non-crystalline 37B₂O₃-39.7SiO₂-23.3MgO (mol%) / ML-r²SCAN with HSE06's shift (remark: a learned potential made the glass; this method failed a lab check) / predicted optical gap E_opt from Tauc extrapolation: 7.25 eV
amorphous Co79Nb8Ti8Y5 oxide / ML-r²SCAN with HSE06's shift (remark: a learned potential made the glass; this method failed a lab check) / predicted optical gap E_opt from Tauc extrapolation: 3.81 eV
amorphous Y81Si12Zr7 oxynitride with 40% N / ML-r²SCAN with HSE06's shift (remark: a learned potential made the glass; this method failed a lab check) / predicted optical gap E_opt from Tauc extrapolation: 3.39 eV
amorphous Si76Al9P8K7 oxide / ML-r²SCAN with HSE06's shift (remark: a learned potential made the glass; this method failed a lab check) / predicted optical gap E_opt from Tauc extrapolation: 7.34 eV